# Approximate values from a learned model for real and hypothetical materials

With ML-DFT-r2SCAN, we obtain for LiInGe2O6 in C2/c (remark: without LO-TO splitting) a top optical phonon of 882 cm-1.

With ML-DFT-r2SCAN, we obtain for Ag3 Ni6 Pt4 V5 Zn2 in Fm-3m, No. 225 (remark: without LO-TO splitting) a top optical phonon of 270 cm-1.